Rough figures, taken from calculations and perturbed at random

formula; case; method; remark; ε(+2/+1) above the valence band maximum [eV]
polar orthorhombic HfO2; complex of Sr at a Hf site and Ta at a Hf site; approximate HSE06; "the host may rearrange around Sr_Hf–Ta_Hf(+2); the host may rearrange around Sr_Hf–Ta_Hf(+1)"; 1.11